Predictions of a model fitted to DFT for materials that may not exist (not first-principles results).

1. a-Si27.1B11.6O40.4N20.8: ML-r²SCAN with HSE06's shift (remark: a learned potential made the glass; this method failed a lab check) predicted optical band gap Eg from the Tauc plot 5.40 eV
2. amorphous Hf62Zr19Si16Al3 oxide: ML-r²SCAN with HSE06's shift (remark: a learned potential made the glass; this method failed a lab check) predicted optical band gap Eg from the Tauc plot 5.45 eV
3. a-Bi-Te-Ge-O (cation ratio Bi:Te:Ge = 56:40:4): ML-r²SCAN with HSE06's shift (remark: a learned potential made the glass; this method failed a lab check) predicted optical band gap Eg from the Tauc plot 3.47 eV
4. amorphous Ta89Ba11 oxide: ML-r²SCAN with HSE06's shift (remark: a learned potential made the glass; this method failed a lab check) predicted optical band gap Eg from the Tauc plot 4.68 eV
5. a-Si28.4Y11O35.1N25.4: ML-r²SCAN with HSE06's shift (remark: a learned potential made the glass; this method failed a lab check) predicted optical band gap Eg from the Tauc plot 4.77 eV
6. a-Si-Na-Al-O (cation ratio Si:Na:Al = 73:15:12): ML-r²SCAN with HSE06's shift (remark: a learned potential made the glass; this method failed a lab check) predicted optical band gap Eg from the Tauc plot 6.81 eV
7. a-Ta-Sc-Hf-O (cation ratio Ta:Sc:Hf = 64:28:8): ML-r²SCAN with HSE06's shift (remark: a learned potential made the glass; this method failed a lab check) predicted optical band gap Eg from the Tauc plot 4.80 eV
8. amorphous hafnium-tellurium-selenium (41 at.% Hf, 38 at.% Te and 21 at.% Se): ML-r²SCAN with HSE06's shift (remark: a learned potential made the glass; this method failed a lab check) predicted optical band gap Eg from the Tauc plot 1.88 eV
9. amorphous zinc-germanium-antimony-selenium (14 at.% Zn, 26 at.% Ge, 28 at.% Sb and 32 at.% Se): ML-r²SCAN with HSE06's shift (remark: a learned potential made the glass; this method failed a lab check) predicted optical band gap Eg from the Tauc plot 0.53 eV
10. a-B-W-P-O (cation ratio B:W:P = 48:41:11): ML-r²SCAN with HSE06's shift (remark: a learned potential made the glass; this method failed a lab check) predicted optical band gap Eg from the Tauc plot 4.28 eV
11. amorphous Si80Hf20 oxide: ML-r²SCAN with HSE06's shift (remark: a learned potential made the glass; this method failed a lab check) predicted optical band gap Eg from the Tauc plot 6.43 eV
12. a-Hf21.9Ca21.1O41N16: ML-r²SCAN with HSE06's shift (remark: a learned potential made the glass; this method failed a lab check) predicted optical band gap Eg from the Tauc plot 3.72 eV
13. amorphous La-doped HfO2 (4 cation % La): ML-r²SCAN with HSE06's shift (remark: a learned potential made the glass; this method failed a lab check) predicted optical band gap Eg from the Tauc plot 5.48 eV
14. amorphous Nb58Te21Ti21 oxide: ML-r²SCAN with HSE06's shift (remark: a learned potential made the glass; this method failed a lab check) predicted optical band gap Eg from the Tauc plot 3.87 eV
15. a-Si-P-Y-O (cation ratio Si:P:Y = 47:31:22): ML-r²SCAN with HSE06's shift (remark: a learned potential made the glass; this method failed a lab check) predicted optical band gap Eg from the Tauc plot 6.94 eV
16. a-Si-Al-Y-O (cation ratio Si:Al:Y = 71:21:8): ML-r²SCAN with HSE06's shift (remark: a learned potential made the glass; this method failed a lab check) predicted optical band gap Eg from the Tauc plot 6.69 eV
17. amorphous germanium-antimony-tellurium-sulfur (5 at.% Ge, 19 at.% Sb, 59 at.% Te and 17 at.% S): ML-r²SCAN with HSE06's shift (remark: a learned potential made the glass; this method failed a lab check) predicted optical band gap Eg from the Tauc plot 0.67 eV
18. a-Zn-Ge-Si-W-O (cation ratio Zn:Ge:Si:W = 45:23:19:13): ML-r²SCAN with HSE06's shift (remark: a learned potential made the glass; this method failed a lab check) predicted optical band gap Eg from the Tauc plot 4.28 eV
19. amorphous In69S31: ML-r²SCAN with HSE06's shift (remark: a learned potential made the glass; this method failed a lab check) predicted optical band gap Eg from the Tauc plot 0.51 eV
20. amorphous P86Ti14 oxide: ML-r²SCAN with HSE06's shift (remark: a learned potential made the glass; this method failed a lab check) predicted optical band gap Eg from the Tauc plot 4.30 eV
21. amorphous Si74Ca18Al8 oxynitride with 44% N: ML-r²SCAN with HSE06's shift (remark: a learned potential made the glass; this method failed a lab check) predicted optical band gap Eg from the Tauc plot 5.23 eV
22. a-Si-Al-P-O (cation ratio Si:Al:P = 56:29:15): ML-r²SCAN with HSE06's shift (remark: a learned potential made the glass; this method failed a lab check) predicted optical band gap Eg from the Tauc plot 7.01 eV
23. a-Hf26.8Al13.8O29.7N29.7: ML-r²SCAN with HSE06's shift (remark: a learned potential made the glass; this method failed a lab check) predicted optical band gap Eg from the Tauc plot 3.48 eV
24. amorphous tungsten-selenium (4 at.% W and 96 at.% Se): ML-r²SCAN with HSE06's shift (remark: a learned potential made the glass; this method failed a lab check) predicted optical band gap Eg from the Tauc plot 1.41 eV